# Output of a DFT surrogate for known or invented materials (not simulated directly)

When the InAs₀.₈₁₂₅Sb₀.₁₈₇₅/InP heterojunction, coherently strained to (001)-oriented GaAs is calculated with ML-HSE06 + spin-orbit coupling, the estimated band gap Eg of InP is 1.4 eV. We ran ML-DFT-r2SCAN on tetragonal In₃Ni₄Pd₈ (I4/m) and found that its Poisson's ratio is 0.36. When trigonal CrSCl₂F₅ (P3c1) is calculated with ML-r2SCAN+rVV10 shifted to the HSE06 gap, the real refractive index (589 nm) is 1.7. We ran ML-DFT-r2SCAN on Ca14Y7NiSn18 (P2/m) and found that its imaginary part of the dielectric function at 633 nm is 18.